Surrogate-model predictions

At the ML-HSE06 hybrid DFT level, a complex of Li incorporated on the Hf sublattice and a Hf vacancy defect (LiHf–VHf) in monoclinic HfO₂ in #14 shows a binding energy (positive if they attract) (Li_Hf(-3) + v_Hf(-2) → Li_Hf–v_Hf(-5)) of 0.04 eV.
At the estimated HSE06 hybrid DFT level, a complex of Mg incorporated on the Ti sublattice and Nb incorporated on the Ti sublattice (MgTi–NbTi) in anatase TiO₂ (remark: shallow levels aren't counted) shows a transition level above valence band (+2/+1) of 0.71 eV.
At the estimated HSE06 hybrid DFT level, a complex of Cl incorporated on the O sublattice and the vanadium interstitial in β-Ga₂O₃ in #12 shows a binding energy (positive if they attract) (Cl_O(+1) + vanadium_i(+2) → Cl_O–vanadium_i(+3)) of -0.88 eV.
According to ML-estimated HSE06 hybrid DFT, Ca on C's site next to F on C's site in 4H-SiC in P63mc has a binding energy (positive if they attract) (Fermi level at the valence band's top) of -0.29 eV.
At the ML-predicted HSE06 hybrid DFT level, a complex of Li incorporated on the Ga sublattice and Te incorporated on the N sublattice (LiGa–TeN) in GaN (remark: shallow levels aren't counted) shows a transition level above valence band (0/-1) of 1.62 eV.
At the estimated r2SCAN meta-GGA level, Ta migration by the interstitial mechanism in ZrSiO4 in I41/amd (zircon-type, charge +2) shows a migration barrier of 0.53 eV.
According to surrogate HSE06 hybrid DFT, a complex of As incorporated on the O sublattice and Mg incorporated on the Hf sublattice (AsO–MgHf) in monoclinic ZrHfO₄ in #7 (ordered alloy) has a binding energy (positive if they attract) (Fermi level at mid-gap) of 0.53 eV.
At the ML-r2SCAN meta-GGA level, diffusion of As-site Cl via As vacancies in GaAs (triply positive) shows a migration barrier of 2.35 eV.